Compound & Symmetry & Functional & Remark & Highest optical phonon frequency at Γ [cm-1] \\
\hline
cubic AcNbO$_4$ & P2$_1$3 & ML-r²SCAN & without LO-TO splitting & 857 \\